Please note that all values here are machine-learned estimates of the indicated method's results, not actual calculations or measurements. Some random noise has been added.

The surrogate r2SCAN value of the minimum segregation energy (interface minus semiconductor interior, at the most favourable site) for Bi on the Si sublattice at the amorphous Zr0.7La0.3O1.85/Si(001) interface (remark: an idealized interface; a learned potential made the glass) is -0.3 eV.
Surrogate r2SCAN predicts the segregation energy (dopant energy at the best interface site minus that inside the semiconductor) for the LaCu2/Si(001) heterointerface hosting a single C interstitial (remark: an idealized interface) to be -3.6 eV.
Result for HfRh3 on Si(110) with interstitial Cl at the interface (remark: an idealized interface), surrogate r2SCAN level, energy of segregation (dopant at the optimal interface site minus dopant in the semiconductor): -3.6 eV.
Surrogate r2SCAN | W at an interstitial site at the buried interface of Ru2Si-covered SiGe(110) (remark: an idealized interface) | interfacial segregation energy (energy at the preferred interface site, taking the semiconductor interior as zero) | -2.53 eV
The short answer is that the surrogate r2SCAN interface segregation energy (lowest-energy interface site minus semiconductor bulk site) for an interstitial Cl atom at the interface between Ca and SiGe(001) (remark: an idealized interface) is about -6.62 eV.
Evaluating the segregation energy per atom (most stable interface position minus a position inside the semiconductor) for the S_Si substitutional defect at the interface of Si(110) with an overlayer of Ni3Ge (remark: an idealized interface) with surrogate r2SCAN gives about -1.9 eV.
Using surrogate r2SCAN, we find that the segregation energy (energy change on moving the dopant from inside the semiconductor to its most stable interface site) for the B-on-Ge substitution in the interfacial region of Pd2Ge/Ge(111) (remark: an idealized interface) is 0.2 eV.
In the surrogate r2SCAN description of substitutional Mg on the Si site at the interface of Si(001) with an overlayer of Ti2N (remark: an idealized interface), the interfacial dopant segregation energy is -2.4 eV.
In this work, the segregation energy (final minus initial energy as the dopant leaves the semiconductor interior for the best interface site) for Al at a site normally held by Si at the interface of Si(110) with an overlayer of Pt7Cu (remark: an idealized interface) at the surrogate r2SCAN level is -1.3 eV.
